Crystal, Space group, Case, Functional, Remark, Transition level ε(1-/0) measured from the VBM [eV]
stannic sulfite (Sn(SO3)2), No. 14, Al replacing Sn (Al_Sn), ML-DD-RSH-CAM, further charges may be stable, 2.5
silicon(IV) selenide (SiSe2), No. 122, antisite Se on the Si sublattice (Se_Si), ML-r²SCAN+rVV10 with HSE06 band edges, further charges may be stable, 1.9
Au3O4P, No. 173, O self-interstitial (O_i), ML-r²SCAN with HSE06 band edges, further charges may be stable, 0.8
Be3Te5Zn2, No. 4, Zn vacancy defect (v_Zn), ML-r²SCAN with HSE06 band edges, further charges may be stable, 0.2
ClGaTe, No. 58, O replacing Te (O_Te), ML-DFT-HSE06, further charges may be stable, 2.4
GaAsO4, P3121, interstitial H, ML-DD-RSH-CAM, further charges may be stable, 6.8
S4Y2Zn, No. 62, Fe replacing Zn (Fe_Zn), ML-r²SCAN with HSE06 band edges, further charges may be stable, 2.8
scandium orthoarsenate (ScAsO4), No. 141, Cl replacing O (Cl_O), ML-r²SCAN with HSE06 band edges, further charges may be stable, 3.7
palladium(IV) oxide (PdO2), No. 43, Bi replacing Pd (Bi_Pd), ML-r²SCAN+rVV10 with HSE06 band edges, further charges may be stable, 1.1
aluminium monoselenide (AlSe), No. 160, C replacing Se (C_Se), ML-r²SCAN+rVV10 with HSE06 band edges, further charges may be stable, 0.5
Ag2B2S3Se, No. 5, Ag vacancy defect (v_Ag), ML-DFT-HSE06, further charges may be stable, 0.1
Cd3S4Zn, No. 31, H interstitial (H_i), ML-r²SCAN+rVV10 with HSE06 band edges, further charges may be stable, 2.1
MgSnAsP, I212121, V on Sn's site, ML-DFT-HSE06, further charges may be stable, 0.6
Cs2InLiP2, No. 72, antisite P on the In sublattice (P_In), ML-r²SCAN+rVV10 with HSE06 band edges, further charges may be stable, 1.6
MoN4Sc2, No. 13, Sc self-interstitial (Sc_i), ML-DD-RSH-CAM, further charges may be stable, 1.9
OsAs2, P21/c, As vacancy, ML-DD-RSH-CAM, further charges may be stable, 0.7